Cs7KHBr4Cl5 [C2/m, No. 12]
functional: ML-r²SCAN+rVV10 shifted to the HSE06 gap
reciprocal dispersive power: 42.4

tetragonal garnet CaGeO3, substitutional F on the O site, in the growth that favours it most
functional: ML-r²SCAN with HSE06 band edges
remark: further charges may be stable
defect formation energy at the valence band maximum (q = +1): -2.34 eV

FeRuS4 [I41md]
functional: ML-r²SCAN+U
logarithmic derivative of the magnetic moment with respect to volume: 2.99

Zn2RhF6 [Pnnm]
functional: ML-DFT (r2SCAN)
zero-point vibrational energy (ZPVE): 49.3 meV per atom

YNiRhGe2 [P4/nmm, No. 129]
functional: ML-DFT (r2SCAN)
bulk-to-shear modulus ratio: 2.05

YCrNi5Ir5 [Cmm2, No. 35]
functional: ML-DFT (r2SCAN)
logarithmic derivative of the magnetic moment with respect to volume: 4.42

SrCuF6 [P3m1, No. 156]
functional: ML-DFT (r2SCAN)
logarithmic derivative of the magnetic moment with respect to volume: -0.03

AlCo2(PO4)2F2 [P1, No. 1]
functional: ML-r²SCAN+U shifted to the HSE06 gap
long-wavelength birefringence: 0.060

SrRuRhGe2 [I-4m2]
functional: ML-DFT (r2SCAN)
average interband ε₂ between 800 and 2500 nm: 15.5

Cu2ThPuF8 [I-4m2]
functional: ML-DFT (r2SCAN)
DOS(EF): 0.587 per eV per atom

EuB2Se4 [P21/c, No. 14]
functional: ML-DFT (r2SCAN)
elastic constant C66: 23.9 GPa

half-Heusler NbFeSb (110) with a cubic RuAl (100) overlayer
functional: ML-r²SCAN+rVV10
shortest distance across the interface: 2.37 angstrom

Gd3Ag4Ge4 [Immm, No. 71]
functional: ML-DFT (r2SCAN)
Debye temperature TD: 299 K

cubic SrSe (100) with a pyrochlore Bi2Ir2O7 (111) overlayer
functional: ML-r²SCAN+rVV10
shortest distance across the interface: 2.39 angstrom

ScMnO4 [Cmmm, No. 65]
functional: ML-DFT (r2SCAN)
reflectivity at the bottom of the spectral dip: 16.4 %

ZnAl10O16 [R3m, No. 160]
functional: ML-DFT (r2SCAN)
maximum longitudinal g coefficient: 12 mV m/N